Machine-learning estimates, not calculations

## rock-salt MgO, vacancy on the O site beside a vacant Mg site
surrogate HSE06 results
remark: shallow levels aren't counted
thermodynamic charge transition level (0/-1) from the valence band: 3.79 eV

## SiC, Zr_C + V_C complex in charge state -1, 3C
ML-estimated HSE06 results
hopping barrier for long-range diffusion: 5.02 eV

## monoclinic HfO2, substitutional Na on the Hf sublattice paired with interstitial Cr
ML-HSE06 results
pair binding energy for a Fermi level at the host's own trapped hole's level: 0.74 eV

## zinc-blende CdTe, complex of Ag substituting for Cd and a Ti_Cd substitution
ML-HSE06 results
binding energy when E_F lies at the conduction band's bottom: 0.04 eV

## zinc-blende ZnTe, S on the Te site paired with a Te vacancy in charge state +2
estimated r2SCAN results
long-range migration barrier: 1.41 eV

## diamond cubic Si (Fd3̄m), substitutional vanadium dopant neighboring a substitutional Ga dopant
ML-estimated DFT-HSE06 results
binding energy (positive if they attract) (Fermi level at mid-gap): 0.86 eV

## corundum (Al2O3), In in place of one Al atom paired with Li substituting for Al
ML-predicted HSE06 results
remark: shallow levels aren't counted
0/-1 level, VBM-referenced: 1.26 eV

## Hf0.5Zr0.5O2 in hafnia's polar orthorhombic form, with Hf and Zr in alternate (001) planes, Li substituting for Zr directly beside the La_Zr substitutional defect
ML-HSE06 results
remark: shallow levels aren't counted
transition level above valence band (0/-1): 1.1 eV

## zinc-blende GaAs, Sn occupying one Ga site next to the Li-on-Ga substitution
estimated HSE06 results
remark: shallow levels aren't counted
ε(0/-1) measured down from the conduction band edge: 1.3 eV

## bulk hexagonal BN, complex of the Ni_B substitutional defect and the N vacancy at nearest-neighbour separation
estimated HSE06 results
remark: shallow levels aren't counted
transition level above valence band (+1/0): 0.85 eV

## β-Ga2O3, single Ba atom replacing Ga with substitutional Al on the Ga site as its nearest neighbour
ML-HSE06 results
binding energy with pair and constituents neutral: 0.2 eV

## monoclinic ZrO2, vacant O site beside an O vacancy
estimated HSE06 results
binding energy, neutral complex from neutral partners: 0.12 eV

## InP (F-43m), interstitial Be diffusion, zinc-blende, charge 0
ML-r2SCAN results
hopping barrier for long-range diffusion: 0.98 eV

## tetragonal SrTiO3 (I4/mcm), substitutional molybdenum on the titanium sublattice paired with a Ni_i interstitial
surrogate HSE06 results
remark: shallow levels aren't counted
+2/+1 ionization level above the VBM: 2.87 eV

## zinc-blende BAs, Al on B's site next to Y on B's site
estimated HSE06 results
binding energy (positive if they attract) (Al_B(0) + Y_B(0) → Al_B–Y_B(0)): -0.07 eV

## wurtzite AlN, Ga occupying one N site and Ca on the Al sublattice on neighbouring sites
ML-predicted HSE06 results
remark: shallow levels aren't counted
+3/+1 charge-state transition energy above the VBM: 1.71 eV

## α-GaN, substitutional Y on the Ga site paired with Mo at a site normally held by Ga at nearest-neighbour distance
estimated HSE06 results
remark: shallow levels aren't counted
transition level above valence band (+3/+2): 0.81 eV

## rhombohedral LaAlO3, 1NN complex of one Sc atom in place of a host La atom with the Al vacancy
ML-estimated HSE06 results
pair binding energy at total charge +1: 0.42 eV

## 2H-MoS2 (P63/mmc), complex of a Ga_Mo substitution and Sr replacing a Mo atom
ML-predicted HSE06 results
stabilization energy of the pair in Ga_Mo(-1) + Sr_Mo(0) → Ga_Mo–Sr_Mo(-1): 1.13 eV

## hexagonal La2O3 (P-3m1), single Cu interstitial adjacent to the Fe_i defect
ML-estimated HSE06 results
fixed-charge binding energy for Cu_i(-1) + Fe_i(0) → Cu_i–Fe_i(-1): 0.53 eV

## anatase TiO2 (I41/amd), substitutional C on the Ti site paired with As occupying one O site at nearest-neighbour distance
estimated HSE06 results
remark: shallow levels aren't counted
location of ε(+7/+5) above the valence band edge: 1.41 eV

## GeO2, -1 state of Ga on interstitial sites, α-quartz
ML-predicted r2SCAN results
migration barrier: 1.3 eV

## InGaZnO4 (P2/m), Se atom occupying an O site beside K replacing an In atom, an ordered alloy
ML-predicted HSE06 results
remark: shallow levels aren't counted
transition level above valence band (+3/+2): 0.51 eV

## LiTaO3 (R3c), Ba migration by the interstitial mechanism, rhombohedral, charge +2
ML-r2SCAN results
long-range migration barrier: 2.3 eV